Machine-learning estimates, not calculations

ML-estimated r²SCAN+rVV10 gives Os(0001) on LaGaO3(110) (remark: this method failed a lab check: work of separation) an ideal work of separation of 1.7 J/m2.